Output of a DFT surrogate for real and hypothetical materials (not calculations).

With an ML model of the study of adsorption in HSE06+D4 (starting from r2SCAN's structures), we obtain for the orthorhombic Co3Zn2Mn3Ti4Y8 (061) surface (No. 36) a HSE06-D4 adsorption energy of NH3 of -1.2 eV.
With ML-RPBE, we obtain for the hexagonal Co2N5 (0001) surface (No. 194) a C adsorption energy (RPBE) of 3.7 eV.
Calculations on the (001) surface of KNi33Zn24Ga3Ge3 (Cmm2) with ML-RPBE yield an adsorption energy of CO calculated with the RPBE functional of -1.1 eV.
Calculations on the cubic Tl4Y3Na (100) surface (No. 229) with ML-r²SCAN yield a S adsorption energy (r2SCAN) of -3.4 eV.